| formula | space group | method | remark | predicted Eg [eV] |
|---|---|---|---|---|
| Ba2ThTe4 | I-42d | ML-HSE | - | 1.82 |
| C4H10Bi | P21/c, No. 14 | ML-HSE | - | 3.27 |
| S3ScSm | Pnma, No. 62 | ML-HSE | 4f levels left out | 2.48 |
| K5ZrVSe3S4 | Pnma | ML-G0W0 with spin-orbit coupling | - | 2.78 |
| C2O7Y2 | P41212, No. 92 | ML-HSEsol | - | 6.88 |
| CO4Zr3 | Cmcm, No. 63 | ML-DD-r2SCANH with spin-orbit coupling | - | 3.36 |
| K2Li2Nd4O13Ta2 | C2/c, No. 15 | ML-HSE | 4f levels left out | 5.53 |
| LaLiO4Ti | Pnma, No. 62 | ML-GW (G0W0 from r2SCAN) | - | 5.97 |
| AsSbTe2 | P21/c, No. 14 | ML-HSE | - | 0.53 |
| H2LiMnO8P2 | P21212, No. 18 | ML-HSE | - | 3.25 |
| (CH4)2NaVF6 | C2/m, No. 12 | ML-HSE | - | 3.67 |
| Ni2CrCl6 | P42/mnm | ML-HSE | - | 2.44 |
| Rb2Sn(PO4)2 | P-3 | ML-HSE | - | 5.80 |
| AlMg14O16Sn | Cmc21, No. 36 | ML-HSE | - | 0.81 |
| CuIrS4Sn | P21, No. 4 | ML-GW (G0W0 from r2SCAN) | - | 1.13 |
| KOPaS2 | P4/mmm, No. 123 | ML-DD-r2SCANH with spin-orbit coupling | - | 2.79 |